Surrogate-model predictions

surrogate r²SCAN+rVV10 gives a film of NdSb (100) on NiMnSb (110) a work of interfacial separation of 1.36 J/m2.
surrogate r²SCAN+rVV10 gives a film of PdCoO2 (01-12) on FeAl6 (100) a work of interfacial separation of 2.81 J/m2.
surrogate r²SCAN+rVV10 gives a film of body-centered cubic W (100) on Ru2B3 (10-11) a work of interfacial separation of 5.93 J/m2.
surrogate r²SCAN+rVV10 predicts that a film of ScSe (100) on AlB2 (10-12) has a work of interfacial separation of 1.95 J/m2.